Estimates for ideal, clean interfaces

According to ML-predicted r²SCAN+rVV10, PtAs2 (100) on top of NdSF (001) has a work per unit area to separate the interface into two free surfaces of 0.7 J m-2. According to ML-predicted r²SCAN+rVV10, IrAs3 (110) on top of BaGeO3 (001) has a work per unit area to separate the interface into two free surfaces of 0.7 J m-2. According to ML-predicted r²SCAN+rVV10, TaMoN (001) on top of NaCl (100) (remark: this method failed a lab check: work of separation) has a work per unit area to separate the interface into two free surfaces of 0.5 J m-2. At the ML-predicted r²SCAN+rVV10 level, ThTe (110) on top of CoAl2O4 (110) (remark: this method failed a lab check: work of separation) shows a work per unit area to separate the interface into two free surfaces of 2 J m-2. According to ML-predicted r²SCAN+rVV10, NbGe2 (0001) on top of FePt (001) has a work per unit area to separate the interface into two free surfaces of 4.4 J m-2. At the ML-predicted r²SCAN+rVV10 level, Mo(110) on Mo-ended MoB2(0001) (rhombohedral MoB2 structure) (remark: this method has passed no lab check, and failed one on pairs that react) shows a reversible work per unit area to separate the interface into two free surfaces of 5.3 J m-2. According to ML-predicted r²SCAN+rVV10, P-31c Ti6O(0001) on Pm-3m ThRh3(111) has a work per unit area to separate the interface into two free surfaces of 5 J m-2. At the ML-predicted r²SCAN+rVV10 level, WTe2 (001) on top of Y2BiO2 (101) shows a work per unit area to separate the interface into two free surfaces of 0.7 J m-2. According to ML-predicted r²SCAN+rVV10, LaCd (111) on top of In (101) has a work per unit area to separate the interface into two free surfaces of 1.8 J m-2. According to ML-predicted r²SCAN+rVV10, Gd2BiO2 (001) on top of Ga2AsP (100) [zincblende (110)] (remark: this method failed a lab check: work of separation) has a work per unit area to separate the interface into two free surfaces of 1.9 J m-2. At the ML-predicted r²SCAN+rVV10 level, Ba2ZrS4 (001) on top of Mg2SiO4 (010) shows a work per unit area to separate the interface into two free surfaces of 1.3 J m-2. According to ML-predicted r²SCAN+rVV10, Ni2Ge (100) on top of Ti2GaN (0001) has a work per unit area to separate the interface into two free surfaces of 4.3 J m-2. According to ML-predicted r²SCAN+rVV10, BaNbO3 (100) on top of CuAlSe2 (110) (remark: this method failed a lab check: work of separation) has a work per unit area to separate the interface into two free surfaces of 1 J m-2. According to ML-predicted r²SCAN+rVV10, Fm-3m Cu(111) on P41212 TeO2(110) (remark: this method failed a lab check: work of separation) has a work per unit area to separate the interface into two free surfaces of 0.8 J m-2. According to ML-predicted r²SCAN+rVV10, ErMg (100) on top of CsF (100) (remark: this method failed a lab check: work of separation) has a work per unit area to separate the interface into two free surfaces of 0.6 J m-2. At the ML-predicted r²SCAN+rVV10 level, La10Si8O3 (10-10) on top of LaRhO3 (110) (remark: this method failed a lab check: work of separation) shows a work per unit area to separate the interface into two free surfaces of 3.3 J m-2. According to ML-predicted r²SCAN+rVV10, FeAl6 (001) on top of Ge4As2Te7 (0001) (remark: this method failed a lab check: work of separation) has a work per unit area to separate the interface into two free surfaces of 1 J m-2. According to ML-predicted r²SCAN+rVV10, SmRh (110) on top of Nb3B2 (100) has a work per unit area to separate the interface into two free surfaces of 3.5 J m-2. At the ML-predicted r²SCAN+rVV10 level, V (110) on ScPO4 (100) (remark: this method failed a lab check: a work of adhesion's change between two substrates) shows a reversible work per unit area to separate the interface into two free surfaces of 1.3 J m-2. According to ML-predicted r²SCAN+rVV10, I4/mmm Y2BiO2(001) on Fm-3m NaBr(110) (remark: this method failed a lab check: work of separation) has a work per unit area to separate the interface into two free surfaces of 0.7 J m-2. At the ML-predicted r²SCAN+rVV10 level, RbCl (100) on top of BaSe (100) shows a work per unit area to separate the interface into two free surfaces of 0.6 J m-2. According to ML-predicted r²SCAN+rVV10, Cu6Sn5 (100) on top of ZrTe (10-11) has a work per unit area to separate the interface into two free surfaces of 2.1 J m-2. At the ML-predicted r²SCAN+rVV10 level, CuAl2 (101) on top of Mg (10-11) shows a work per unit area to separate the interface into two free surfaces of 1.8 J m-2. At the ML-predicted r²SCAN+rVV10 level, ScGe (010) on top of InSb (110) (remark: this method failed a lab check: work of separation) shows a work per unit area to separate the interface into two free surfaces of 1 J m-2. According to ML-predicted r²SCAN+rVV10, Ti2AlN (0001) on top of SrHg (110) has a work per unit area to separate the interface into two free surfaces of 2.3 J m-2. At the ML-predicted r²SCAN+rVV10 level, RbAlF4 (001) on top of tetragonal HfO2 (001) shows a work per unit area to separate the interface into two free surfaces of 0.1 J m-2. According to ML-predicted r²SCAN+rVV10, I4/mcm Ta2B(101) on Pm-3m TaIr3(100) has a work per unit area to separate the interface into two free surfaces of 5.7 J m-2. According to ML-predicted r²SCAN+rVV10, NbC (100) on top of Ba2ZrO4 (001) (remark: this method failed a lab check: work of separation) has a work per unit area to separate the interface into two free surfaces of 0.8 J m-2. At the ML-predicted r²SCAN+rVV10 level, Pnma SrSnO3(001) on I-42d CuGaS2(101) shows a work per unit area to separate the interface into two free surfaces of 1.4 J m-2. At the ML-predicted r²SCAN+rVV10 level, I4/mmm Pt2Si(101) on Pnma Pt3Ge2(101) shows a work per unit area to separate the interface into two free surfaces of 2.3 J m-2. At the ML-predicted r²SCAN+rVV10 level, Ti2Se (110) on top of Pt2Ge3 (100) shows a work per unit area to separate the interface into two free surfaces of 3.5 J m-2. According to ML-predicted r²SCAN+rVV10, Ir (100) on top of SrF2 (111) (remark: this method failed a lab check: work of separation) has a work per unit area to separate the interface into two free surfaces of 0.6 J m-2.